According to ML-r2SCAN+rVV10, Mg27Te17Se6S4 [F-43m] has an effective mass of holes of 1.45 m₀.